AgYW2O8 (space group C2/c) by ML-r²SCAN => enthalpy of formation -2.49 eV per atom
Sr2Ga3 (space group Cmce) by ML-r²SCAN => bulk modulus K 40.3 GPa
amorphous Mo42Si29La29 oxide by ML-r2SCAN+rVV10 (remark: a learned potential made the glass) => ΔEf -2.92 eV per atom
indium(001) on a TiRu(110) substrate by ML-r2SCAN+rVV10 (remark: this method failed a lab check) => W_sep 2.64 J m⁻²
C4F4CuI3O3 (space group Pnma, orthorhombic) by ML-r2SCAN+rVV10 => effective mass (holes) 4.4 m_0
FrAlBi2 (space group C2/c, monoclinic) by ML-HSE => estimated bandgap 0.58 eV
CaTe3 (space group P-421m), (101) surface by ML-r²SCAN => E_vac − E_VBM 5.16 eV
a-GeSeS (atomic ratio Ge:Se:S = 17:7:76) by ML-r2SCAN+rVV10 (remark: a learned potential made the glass) => ΔEf -0.09 eV per atom
Sc2WMnC3 (space group Cm, monoclinic) by ML-r²SCAN => bulk modulus K 159 GPa
Ti5Si3 on ZnO(000-1) by ML-r²SCAN => interfacial energy γ -2.13 J m⁻²
CdIn15As15Se (space group R3m, rhombohedral) by ML-HSEsol => enthalpy of formation -0.35 eV per atom
a-Hf–Si–O (28.7 at.% Hf, 4.7 at.% Si and 66.7 at.% O) by ML-r2SCAN with HSE06's shift (remark: a learned potential made the glass; this method failed a lab check) => estimated band gap energy by the Tauc method 5.60 eV
AuV on amorphous Al2O3 by ML-r²SCAN (remark: a learned potential made the glass) => rigid work of separation 1.10 J m⁻²
Ba2SO4(001) surface (space group Cmce, orthorhombic) by ML-r2SCAN+U => E_vac − E_VBM 3.95 eV
Ru3Ga (space group P63/mmc), neutral Ga vacancy, Ga-rich by ML-r²SCAN => defect formation energy 2.50 eV
RbCaDyAlSe4 (space group P2_1/m, monoclinic), Dy vacancy migration, ion charge: 1, path: the easiest by ML-HSE06 on a learned potential's paths => diffusion barrier 1.73 eV
copper(001) on lithium gallate (010) by ML-r2SCAN+rVV10 (remark: this method failed a lab check) => W_sep 1.35 J m⁻²
Mg2Cu on AlGaN2(000-1) by ML-r2SCAN with HSE06 band edges (remark: this method failed a lab check) => Schottky barrier height for electrons 1.74 eV
MgCr40Ni7Se32 (space group C2/m) by ML-r²SCAN => estimated bandgap 0.00 eV
InMoN2 (space group P63/mmc), (11-20) surface by ML-RPBE => C adsorption energy (RPBE) 2.84 eV
bismuth tantalate (010)/antimony trisulfide (100) heterojunction by ML-r2SCAN+rVV10 with HSE06 band edges => valence band offset ΔEv (positive if lower in Sb2S3) -0.71 eV
KAgSnS3 (space group Pc), La on Ag's site by ML-r2SCAN+rVV10 with HSE06 band edges (remark: further charges may be stable) => (+1/0) donor level above the valence band 1.42 eV
crystalline MoW on amorphous Al2O3 with 7 O/nm² between them by ML-r²SCAN (remark: a learned potential made the glass; this method failed a lab check) => eWF 4.88 eV
CsTa2O5F (space group P4_12_12, tetragonal), vacant F site by ML-r2SCAN with HSE06 band edges (remark: further charges may be stable) => (0/-1) acceptor level above the valence band 4.86 eV
Ag2AlSnS4 (space group I-4, tetragonal) by ML-r²SCAN => modulus of rigidity 12.0 GPa
La2N2Se (space group C2/c, monoclinic) by ML-r²SCAN => conduction-band effective mass 0.58 m_0
LiZn2TiO4 (space group I-42m, tetragonal) by ML-r²SCAN => estimated bandgap 0.00 eV
MgRh2Se4 (space group Fd-3m), at 300 K by ML-r²SCAN => lattice thermal conductivity κ_pure of isotopically pure material 14.2 W/m-K
Ba2GdSbO6 (space group R-3, rhombohedral) by ML-r²SCAN => effective mass (holes) 2.40 m_0
La3MoN5 (space group I4/mcm, tetragonal), neutral vacant N site, N-rich by ML-r²SCAN => defect formation energy 1.96 eV
Hf2MoO6(01-1) surface (space group P-1, triclinic), from the bulk band edges by ML-r2SCAN+U => E_vac − E_VBM 6.24 eV
AgBa2GaS4 (space group I-42m, tetragonal) by ML-r²SCAN => modulus of rigidity 22.4 GPa